Estimated by a model fitted to DFT

## Fm-3m HfB12(111) on Im-3m K(110)
ML-r2SCAN+rVV10 results
work of interfacial separation: 1.62 J/m^2

## tetragonal Zr2Ni(101)/B1 TbTe(100)
ML-r2SCAN+rVV10 results
work of interfacial separation: 1.8 J/m^2